## MnFe6CoB4O16 in I-4, #82
ML-HSE06 results
predicted band gap: 1.3 eV

## CrGa3 in I4/mmm
ML-r2SCAN results
bulk modulus: 89 GPa

## Pt2Ga3 on InP(110)
ML-r2SCAN results
interface energy: 0.7 J/m²

## Ba2Al6IrPt in P-1, #2
ML-PBEsol+SOC results
resistivity at 300 K: 57 μΩ cm

## MnAuBi3 (001) in P21/m, #11
ML-r2SCAN results
work function: 4.2 eV

## non-crystalline Hf77P23
ML-r2SCAN results
remark: a learned potential made the glass
density: 12.7 g/cm³

## RuSb2(110) [Pnnm] covered by KI(100) [Fm-3m]
ML-r²SCAN+rVV10 with HSE06 band edges results
valence offset (film less substrate): -1.6 eV

## HgBeS2 in Cm
ML-r2SCAN results
shear modulus: 32 GPa

## RbLa2O2 (310) in I4/mmm, #139
ML-r²SCAN+rVV10 results
work function: 2.3 eV

## Y(10-10) contact to PbI2 monolayer
ML-r²SCAN+rVV10 with HSE06 band edges results
remark: this method failed a lab check
electron barrier: 1.2 eV

## TbNb7Zn2Mo in P4332, #212, migration of the Zn interstitial, path: the easiest
ML-r²SCAN on a learned potential's paths results
migration barrier: 0.4 eV

## HfN/BAs(001) contact
ML-r2SCAN results
interface energy: 0.9 J/m²

## Sc2Te3 in C2/m, #12
ML-r2SCAN results
static dielectric constant: 25

## PtTe contact to Bi2Se3 monolayer
ML-r²SCAN+rVV10 with HSE06 band edges results
remark: this method failed a lab check
electron barrier: -0.5 eV

## CsZn(HSO4)(SO4)·2H2O in P1, #1
ML-r2SCAN results
formation energy: -1.5 eV/atom

## Rb3NaW2O8 in P-3m1, #164
ML-r2SCAN results
electron effective mass: 1.2 m_e